Predictions of a model fitted to DFT for materials that may not exist.

[ML-r²SCAN] La8CoNiCr2 (P2/m): volume = 30.4 Å³ per atom
[ML-HSE06] MgTeO4 (Cmcm), (112) surface plane, from the bulk band edges: electron affinity = 5.57 eV
[ML-r²SCAN shifted to the HSE06 gap] Cu2Nb2O7 (C2/c): estimated onset above band gap = 0.094 eV
[ML-r²SCAN] CaRh2P (Cmcm): permittivity at 633 nm (ε2) = 17.7
[ML-r²SCAN] Cu3Au2Al4 (C2/m): volume = 14.3 Å³ per atom
[ML-HSE06] LiCaMo4O8 (P-1): estimated least direct gap = 1.33 eV
[ML-r²SCAN] melilite-type barium magnesium disilicate: highest longitudinal phonon frequency at gamma = 1039 cm-1
[ML-r²SCAN] Sc3In3TiS8 (R-3m): permittivity at 633 nm (ε2) = 4.2
[ML-r²SCAN+rVV10 with HSE06 band edges] SrMg2N2(10-11) (P-3m1) deposited on BaTiO3(100) (P4mm): conduction offset (film less substrate) = 1.37 eV
[ML-r²SCAN+U] LaYMnSbO7 (Pc): net moment = 0.231 μB per atom
[ML-r²SCAN] Ca8OSn2 (C2/m): interband ε2 (1 eV) = 19.0
[ML-r²SCAN] Pt6IrGe (P-42m): mean interband ε2 from 800 to 2500 nm = 64.6
[ML-r²SCAN] Cu2HgGeS4 (Cmmm): mean longitudinal polar phonon = 21.2 meV
[ML-r²SCAN] Al3Ca2Zn2 (C2/m): net moment = 0.000 μB per atom
[ML-r²SCAN] Ba2Ir2Mg3 (C2/m): states at the Fermi level = 0.493 per eV per atom
[ML-r²SCAN] CsYSe2 (R-3m): Young's modulus = 58 GPa
[ML-r²SCAN+rVV10 shifted to the HSE06 gap] Mg3P2RuAu2O13 (P21/c): refractive index at long wavelengths = 2.01
[ML-r²SCAN] MgZr8N4 (I4/m): Young's modulus = 159 GPa
[ML-r²SCAN+rVV10] C8H14F3ReSe (P-1): cohesive energy = 4.38 eV/atom
[ML-r²SCAN] Hf6Mg5Cu3Pd4 (Amm2): permittivity at 633 nm (ε2) = 21.0
[ML-r²SCAN] Mg2Ni2P (C2/c): permittivity at 633 nm (ε2) = 16.6
[ML-r²SCAN] MgAl2Zn2InPd2 (Cmm2): width of hyperbolic range = 0.000 eV
[ML-r²SCAN] MnFeCo4In2 (R-3m): volume = 13.2 Å³ per atom
[ML-r²SCAN+rVV10 shifted to the HSE06 gap] CH7ClCuSb2O6 (Pnma): refractive index at 589 nm = 1.82
[ML-r²SCAN] HfMnIn5 (P4/mmm): formation energy with spin-orbit coupling = -0.09 eV/atom
[ML-r²SCAN+rVV10] C30H28N2S16 (P-1): electron density of states mass = 5.0 m_e
[ML-r²SCAN shifted to the HSE06 gap] RaAl2O(BO3)2 (R32): birefringence at long wavelengths = 0.038
[ML-HSE06] RaAl2PS5 (Cccm): refractive index = 2.14
[ML-r²SCAN with HSE06 band edges] Sr3Ag2Te2O9 (C2), F_O, in the growth that favours it most (remark: further charges may be stable): formation energy with Fermi level at valence band top (charge -1) = 2.50 eV
[ML-r²SCAN] Pr3PmO6 (R-3) (remark: 4f moments left out): net moment = 0.000 μB per atom
[ML-r²SCAN+U] rubidium hexafluorocobaltate(III) (C2/m): gap slope with pressure = -5 meV/GPa
[ML-r²SCAN] Na2Li4GdErO6 (P2): volume = 11.3 Å³ per atom